Estimates, from a fitted model

For each compound: ML-estimated formation enthalpy [eV/at.]; ML-estimated Young's modulus [GPa]; ML-estimated Debye temperature [K]; ML-estimated melting point T_m [K]; ML-estimated volume per atom [Å³ per atom]
SnCo2S4 -0.52 113 363 1300 17.27
CaAlGeO4F -3.08 170 583 1800 11.30
HoAl12 -0.16 112 433 1100 17.83
Ir0.67Se0.04S1.96 -0.47 192 377 1400 16.68
NaVP2H2CO8 -2.04 68 442 930 11.08
Na3GaH6 -0.18 31.7 376 580 12.68
Zn(PF6)2 [P-1, triclinic] -2.75 27.9 272 370 12.77
La3Au2 -0.70 40.7 136 1300 29.2